Predictions of a model fitted to DFT for known or invented materials (not simulated directly):

[ML-r2SCAN+rVV10] amorphous Zr90Sc10 oxide (remark: a learned potential made the glass): Young's modulus E = 141 GPa
[ML-r2SCAN+rVV10] amorphous Y0.36Se0.64 (remark: a learned potential made the glass): Young's modulus E = 49.2 GPa
[ML-r2SCAN+rVV10] amorphous Zr0.62Al0.2Te0.12Ta0.06O1.93 (remark: a learned potential made the glass): Young's modulus E = 121 GPa
[ML-r²SCAN] amorphous Cu69B17Zr14 (remark: a learned potential made the glass; the modulus is about 15% above a fully relaxed glass's): Young's modulus E = 108 GPa
[ML-r2SCAN+rVV10] amorphous Ta0.66Bi0.23B0.11O2.16 (remark: a learned potential made the glass): Young's modulus E = 75 GPa
[ML-r2SCAN+rVV10] amorphous Si–C–N (65 at.% Si, 10 at.% C and 25 at.% N, density 2.666 g/cm³) (remark: a learned potential made the glass): Young's modulus E = 181 GPa
[ML-r2SCAN+rVV10] amorphous Zr34Hf33B19Mg14 oxynitride with 39% N (remark: a learned potential made the glass): Young's modulus E = 138 GPa
[ML-r2SCAN+rVV10] amorphous La0.63Si0.14Sc0.12Ta0.11O1.68 (remark: a learned potential made the glass): Young's modulus E = 86 GPa